# Estimates from a network trained on simulations for known or invented materials (not calculations)

Formula	Symmetry	Functional	Electron Fröhlich parameter α_e
BaSr2Te2Pt3O12	P21	ML-r2SCAN	3.36
rhombohedral ScPO₈As₂	R3̄m	ML-r2SCAN	3.58